Properties predicted by machine learning for real and hypothetical materials (not calculations):

1. amorphous Si77Co23 oxide: ML-r²SCAN with HSE06's shift (remark: a learned potential made the glass; this method failed a lab check) predicted band gap energy by the Tauc method 4.83 eV
2. amorphous S-As-Te (22 at.% As and 18 at.% Te, balance S): ML-r²SCAN with HSE06's shift (remark: a learned potential made the glass; this method failed a lab check) predicted band gap energy by the Tauc method 1.33 eV
3. amorphous Ge-Te-O (cation ratio Ge:Te = 68:32): ML-r²SCAN with HSE06's shift (remark: a learned potential made the glass; this method failed a lab check) predicted band gap energy by the Tauc method 4.15 eV
4. amorphous Te-In-Ge (38 at.% In and 23 at.% Ge, balance Te): ML-r²SCAN with HSE06's shift (remark: a learned potential made the glass; this method failed a lab check) predicted band gap energy by the Tauc method 0.28 eV
5. amorphous tantalum zinc oxide (Zn/(Ta+Zn) = 0.46): ML-r²SCAN with HSE06's shift (remark: a learned potential made the glass; this method failed a lab check) predicted band gap energy by the Tauc method 4.66 eV
6. amorphous Si53B47 oxynitride with 39% N: ML-r²SCAN with HSE06's shift (remark: a learned potential made the glass; this method failed a lab check) predicted band gap energy by the Tauc method 5.23 eV
7. amorphous titanium germanium aluminum oxide (Ge/(Ti+Ge+Al) = 0.26, Al/(Ti+Ge+Al) = 0.11): ML-r²SCAN with HSE06's shift (remark: a learned potential made the glass; this method failed a lab check) predicted band gap energy by the Tauc method 4.21 eV
8. amorphous Si90Ta10 oxide: ML-r²SCAN with HSE06's shift (remark: a learned potential made the glass; this method failed a lab check) predicted band gap energy by the Tauc method 5.99 eV
9. amorphous Se-Te-Ti-S (32 at.% Te, 23 at.% Ti and 12 at.% S, balance Se): ML-r²SCAN with HSE06's shift (remark: a learned potential made the glass; this method failed a lab check) predicted band gap energy by the Tauc method 1.08 eV
10. amorphous SiTaNbON (18.3 at.% Si, 10 at.% Ta, 3.9 at.% Nb, 61.1 at.% O and 6.8 at.% N): ML-r²SCAN with HSE06's shift (remark: a learned potential made the glass; this method failed a lab check) predicted band gap energy by the Tauc method 4.16 eV
11. amorphous Ge10Sb24Se66: ML-r²SCAN with HSE06's shift (remark: a learned potential made the glass; this method failed a lab check) predicted band gap energy by the Tauc method 1.52 eV
12. amorphous Se-Te-Bi-Sb (30 at.% Te, 22 at.% Bi and 16 at.% Sb, balance Se): ML-r²SCAN with HSE06's shift (remark: a learned potential made the glass; this method failed a lab check) predicted band gap energy by the Tauc method 1.00 eV
13. amorphous hafnium scandium yttrium oxide (Sc/(Hf+Sc+Y) = 0.4, Y/(Hf+Sc+Y) = 0.17): ML-r²SCAN with HSE06's shift (remark: a learned potential made the glass; this method failed a lab check) predicted band gap energy by the Tauc method 5.45 eV
14. amorphous zirconium tungsten tantalum hafnium oxide (W/(Zr+W+Ta+Hf) = 0.18, Ta/(Zr+W+Ta+Hf) = 0.16, Hf/(Zr+W+Ta+Hf) = 0.09): ML-r²SCAN with HSE06's shift (remark: a learned potential made the glass; this method failed a lab check) predicted band gap energy by the Tauc method 4.30 eV
15. amorphous Pb-doped MgO (23 cation % Pb): ML-r²SCAN with HSE06's shift (remark: a learned potential made the glass; this method failed a lab check) predicted band gap energy by the Tauc method 3.15 eV
16. amorphous niobium boron oxide (B/(Nb+B) = 0.3): ML-r²SCAN with HSE06's shift (remark: a learned potential made the glass; this method failed a lab check) predicted band gap energy by the Tauc method 4.24 eV
17. amorphous SiAlON (29.8 at.% Si, 4.9 at.% Al, 62 at.% O and 3.3 at.% N): ML-r²SCAN with HSE06's shift (remark: a learned potential made the glass; this method failed a lab check) predicted band gap energy by the Tauc method 6.79 eV
18. amorphous tantalum titanium hafnium oxide (Ti/(Ta+Ti+Hf) = 0.42, Hf/(Ta+Ti+Hf) = 0.13): ML-r²SCAN with HSE06's shift (remark: a learned potential made the glass; this method failed a lab check) predicted band gap energy by the Tauc method 4.28 eV
19. amorphous P-Te-Se-Sb (27 at.% Te, 25 at.% Se and 20 at.% Sb, balance P): ML-r²SCAN with HSE06's shift (remark: a learned potential made the glass; this method failed a lab check) predicted band gap energy by the Tauc method 0.89 eV
20. amorphous silicon aluminum calcium oxide (Si<sub>0.79</sub>Al<sub>0.14</sub>Ca<sub>0.07</sub>O<sub>1.86</sub>): ML-r²SCAN with HSE06's shift (remark: a learned potential made the glass; this method failed a lab check) predicted band gap energy by the Tauc method 7.09 eV
21. amorphous zinc titanium oxide (Ti/(Zn+Ti) = 0.35): ML-r²SCAN with HSE06's shift (remark: a learned potential made the glass; this method failed a lab check) predicted band gap energy by the Tauc method 3.91 eV
22. amorphous SiAlYON (23.1 at.% Si, 13.2 at.% Al, 5 at.% Y, 29.4 at.% O and 29.4 at.% N): ML-r²SCAN with HSE06's shift (remark: a learned potential made the glass; this method failed a lab check) predicted band gap energy by the Tauc method 4.77 eV
23. amorphous gallium zirconium oxide (Zr/(Ga+Zr) = 0.32): ML-r²SCAN with HSE06's shift (remark: a learned potential made the glass; this method failed a lab check) predicted band gap energy by the Tauc method 4.50 eV
24. amorphous lanthanum aluminum hafnium oxide (Al/(La+Al+Hf) = 0.38, Hf/(La+Al+Hf) = 0.24): ML-r²SCAN with HSE06's shift (remark: a learned potential made the glass; this method failed a lab check) predicted band gap energy by the Tauc method 5.69 eV
25. amorphous Ag54Si18Se19Zr9: ML-r²SCAN with HSE06's shift (remark: a learned potential made the glass; this method failed a lab check) predicted band gap energy by the Tauc method 1.55 eV
26. amorphous lanthanum hafnium silicon yttrium oxide (Hf/(La+Hf+Si+Y) = 0.28, Si/(La+Hf+Si+Y) = 0.27, Y/(La+Hf+Si+Y) = 0.16): ML-r²SCAN with HSE06's shift (remark: a learned potential made the glass; this method failed a lab check) predicted band gap energy by the Tauc method 5.84 eV
27. amorphous Se-Sb-Ca (36 at.% Sb and 9 at.% Ca, balance Se): ML-r²SCAN with HSE06's shift (remark: a learned potential made the glass; this method failed a lab check) predicted band gap energy by the Tauc method 1.45 eV
28. amorphous HfAlZrON (19.1 at.% Hf, 13.8 at.% Al, 7.7 at.% Zr, 29.7 at.% O and 29.7 at.% N): ML-r²SCAN with HSE06's shift (remark: a learned potential made the glass; this method failed a lab check) predicted band gap energy by the Tauc method 3.38 eV
29. amorphous silicon titanium aluminum oxide (Ti/(Si+Ti+Al) = 0.15, Al/(Si+Ti+Al) = 0.15): ML-r²SCAN with HSE06's shift (remark: a learned potential made the glass; this method failed a lab check) predicted band gap energy by the Tauc method 4.69 eV
30. amorphous Ge-Se-Sb (45 at.% Se and 4 at.% Sb, balance Ge): ML-r²SCAN with HSE06's shift (remark: a learned potential made the glass; this method failed a lab check) predicted band gap energy by the Tauc method 0.68 eV
31. amorphous zinc phosphorus oxide (P/(Zn+P) = 0.3): ML-r²SCAN with HSE06's shift (remark: a learned potential made the glass; this method failed a lab check) predicted band gap energy by the Tauc method 3.87 eV
32. amorphous niobium lanthanum magnesium oxide (La/(Nb+La+Mg) = 0.17, Mg/(Nb+La+Mg) = 0.11): ML-r²SCAN with HSE06's shift (remark: a learned potential made the glass; this method failed a lab check) predicted band gap energy by the Tauc method 4.33 eV